largely disordered Zn3Pt electrode on Al2O3; ML-r²SCAN (remark: a learned potential made the glass; this method failed a lab check); effective work function: 4.1 eV
largely disordered Ru3Lu electrode on HfO2, with 2 O/nm² at the interface; ML-r²SCAN (remark: a learned potential made the glass; this method failed a lab check); effective work function: 4.1 eV
Au3Ta electrode on Al2O3, with 2 O/nm² at the interface; ML-r²SCAN (remark: a learned potential made the glass; this method failed a lab check); effective work function: 5.0 eV
CrHf on amorphous ZrO2; ML-r²SCAN (remark: a learned potential made the glass; this method failed a lab check); effective work function: 3.7 eV
Re3Ti electrode on ZrO2; ML-r²SCAN (remark: a learned potential made the glass; this method failed a lab check); effective work function: 4.0 eV
Cu3Pd electrode on Al2O3; ML-r²SCAN (remark: a learned potential made the glass; this method failed a lab check); effective work function: 4.5 eV
Ba3Ni electrode on ZrO2; ML-r²SCAN (remark: a learned potential made the glass; this method failed a lab check); effective work function: 3.5 eV
BaMn electrode on HfO2; ML-r²SCAN (remark: a learned potential made the glass; this method failed a lab check); effective work function: 3.3 eV
largely disordered Zn3Os electrode on ZrO2, with 4.5 O/nm² at the interface; ML-r²SCAN (remark: a learned potential made the glass; this method failed a lab check); effective work function: 4.5 eV
crystalline IrRu electrode on HfO2, with 4.5 O/nm² at the interface; ML-r²SCAN (remark: a learned potential made the glass; this method failed a lab check); effective work function: 5.4 eV
Rh3Ag electrode on ZrO2; ML-r²SCAN (remark: a learned potential made the glass; this method failed a lab check); effective work function: 4.4 eV
crystalline Mn3Zn electrode on ZrO2; ML-r²SCAN (remark: a learned potential made the glass; this method failed a lab check); effective work function: 4.1 eV
Mn3Mo electrode on HfSiO4; ML-r²SCAN (remark: a learned potential made the glass; this method failed a lab check); effective work function: 4.3 eV
In3W on amorphous HfO2; ML-r²SCAN (remark: a learned potential made the glass; this method failed a lab check); effective work function: 4.0 eV
Ga3Hf electrode on Al2O3; ML-r²SCAN (remark: a learned potential made the glass; this method failed a lab check); effective work function: 4.0 eV
HfSb electrode on ZrO2; ML-r²SCAN (remark: a learned potential made the glass; this method failed a lab check); effective work function: 3.8 eV
Be3Sb electrode on ZrO2; ML-r²SCAN (remark: a learned potential made the glass; this method failed a lab check); effective work function: 3.6 eV
Lu3Ni electrode on Al2O3; ML-r²SCAN (remark: a learned potential made the glass; this method failed a lab check); effective work function: 3.4 eV
Bi3Mn electrode on SiO2; ML-r²SCAN (remark: a learned potential made the glass; this method failed a lab check); effective work function: 4.1 eV
Zn3Y electrode on HfO2; ML-r²SCAN (remark: a learned potential made the glass; this method failed a lab check); effective work function: 3.4 eV
Lu3Au on amorphous HfO2; ML-r²SCAN (remark: a learned potential made the glass; this method failed a lab check); effective work function: 3.3 eV
largely disordered Pb3Ir electrode on Al2O3; ML-r²SCAN (remark: a learned potential made the glass; this method failed a lab check); effective work function: 4.0 eV
Fe3Sn electrode on Al2O3; ML-r²SCAN (remark: a learned potential made the glass; this method failed a lab check); effective work function: 4.5 eV
crystalline Ru3WC4 on amorphous Al2O3; ML-r²SCAN (remark: a learned potential made the glass; this method failed a lab check); effective work function: 4.4 eV
BiSc on amorphous ZrO2; ML-r²SCAN (remark: a learned potential made the glass; this method failed a lab check); effective work function: 3.6 eV
Mg3Ti on amorphous HfSiO4; ML-r²SCAN (remark: a learned potential made the glass; this method failed a lab check); effective work function: 3.7 eV
largely disordered Sc3Ir electrode on ZrO2, with 7 O/nm² at the interface; ML-r²SCAN (remark: a learned potential made the glass; this method failed a lab check); effective work function: 3.5 eV
crystalline YZr electrode on Al2O3; ML-r²SCAN (remark: a learned potential made the glass; this method failed a lab check); effective work function: 3.4 eV
Pd3Rh electrode on Al2O3; ML-r²SCAN (remark: a learned potential made the glass; this method failed a lab check); effective work function: 5.0 eV
crystalline CrTaN2 electrode on HfSiO4; ML-r²SCAN (remark: a learned potential made the glass; this method failed a lab check); effective work function: 4.6 eV
NiOs on amorphous HfO2; ML-r²SCAN (remark: a learned potential made the glass; this method failed a lab check); effective work function: 4.4 eV
largely disordered LaMo electrode on Al2O3, with 2 O/nm² at the interface; ML-r²SCAN (remark: a learned potential made the glass; this method failed a lab check); effective work function: 3.1 eV